| Crystal | Space group | Functional | Remark | Estimated energy band gap [eV] |
|---|---|---|---|---|
| La2O9Ti3 | #11 | ML-HSE06 | - | 3.84 |
| sillenite Bi12O20Zr | - | ML-GW (G₀W₀@r2SCAN) | - | 3.69 |
| NaZnMoF6 | P-31c | ML-HSE06 | - | 4.21 |
| Ca2F5HOSr | #166 | ML-HSE06 | - | 7.13 |
| ScInAs2O8 | Cmcm | ML-HSEsol | - | 4.30 |
| Lu2LaO3Cl3 | P21/m | ML-GW (G₀W₀@r2SCAN) | - | 7.04 |
| Ca2Hf3Li3PaSe12 | #2 | ML-HSE06 | - | 2.04 |
| CaGe7N10 | #7 | ML-HSE06 | - | 3.69 |
| Bi2O4 | #12 | ML-DD-RSH-CAM with spin-orbit coupling | - | 2.54 |
| Ag2PuO4 | P2/m | ML-HSE06 | - | 1.67 |
| Ba2BiF7 | #8 | ML-HSE06 | - | 6.54 |
| BaCaTe4 | #125 | ML-evGW0 | - | 1.24 |
| Cs2Rb3NaSb2Te2Se4 | P2/c | ML-HSE06 | - | 2.11 |
| Ba4MnO8Ta | #65 | ML-HSE06 | - | 2.60 |
| As2BiInS6 | #146 | ML-G0W0 with spin-orbit coupling | - | 1.93 |
| K3O4Sb | #13 | ML-G0W0 with spin-orbit coupling | - | 4.80 |
| F6HgZr | #148 | ML-HSE06 | - | 5.71 |
| LiMg2Zn3Be3ScTe10 | Pm | ML-HSE06 | - | 1.82 |
| BiCMgO6Si | #14 | ML-HSE06 | - | 4.22 |
| BaGa2GeO6 | R3 | ML-HSE06 | - | 4.34 |
| IrLi3NpO9U | #160 | ML-HSE06 | - | 1.40 |
| Cs2O11Ti2 | #154 | ML-HSE06 | - | 3.99 |
| Pd3Sn4Tb2Zr | #115 | ML-HSE06 | 4f levels left out | 0.00 |
| TlCu2F6 | P21/c | ML-HSE06 | - | 2.00 |
| BiCr2InS9Tl3 | #1 | ML-HSE06 | - | 0.90 |
| Sr2RhAuC | P4/mmm | ML-HSE06 | - | 0.00 |
| LaN2P | #15 | ML-HSE06 | - | 1.82 |
| Br8CsCuFe2 | #12 | ML-HSE06 | - | 1.72 |
| Pt3(ErO3)(CO3)(OH) | #2 | ML-HSE06 | 4f levels left out | 1.92 |
| PrRhTe | #187 | ML-HSE06 | 4f levels left out | 0.00 |
| PbPuTe2 | #166 | ML-HSE06 | - | 0.06 |
| In7O32P8Pt | #2 | ML-HSE06 | - | 2.35 |